Machine-learning estimates, not calculations

crystal	symmetry	system	method	remark	result
wurtzite GaN	-	defect pair of substitutional B on the Ga site and substitutional Hf on the Ga site (B_Ga–Hf_Ga)	ML-estimated HSE	-	pair binding energy (energy released on pairing) for (B_Ga-Hf_Ga)• formed from B_Ga× + Hf_Ga• 0.16 eV
monoclinic HfO2	P21/c	Ca on Hf's site next to interstitial Mn	surrogate HSE	shallow levels aren't counted	trap level E_t − E_v (+2/+1) 1.99 eV
4H-SiC	P63mc	P on C's site next to interstitial Ni	ML-HSE	-	pair binding energy (energy released on pairing) for (P_C-Niᵢ)• formed from P_C• + Niᵢ× 0.16 eV
β-Si₃N₄	No. 176	defect pair of substitutional Mn on the Si site and substitutional Te on the N site (Mn_Si–Te_N)	estimated HSE	-	pair binding energy (energy released on pairing) for p-type limit, E_F = E_v 0.49 eV
Al2O3	R-3c	Ge migration by the interstitial mechanism, corundum, charge -2	surrogate r²SCAN	-	migration barrier 1.62 eV
wurtzite ZnO	-	defect pair of substitutional Hf on the Zn site and substitutional Si on the O site (Hf_Zn–Si_O)	ML-HSE	-	pair binding energy (energy released on pairing) for (Hf_Zn-Si_O)•••• formed from Hf_Zn•• + Si_O•• -1.24 eV
HfZrO₄	No. 7	defect pair of substitutional La on the Hf site and substitutional P on the Hf site (La_Hf–P_Hf), an ordered alloy	ML-predicted HSE	-	pair binding energy (energy released on pairing) for (La_Hf-P_Hf)× formed from La_Hf′ + P_Hf• 0.69 eV
Si-I	-	defect pair of a Pd substitutional and a Na interstitial (Pd_Si–Naᵢ)	ML-predicted HSE	shallow levels aren't counted	trap depth E_c − E_t (0/-1) 0.2 eV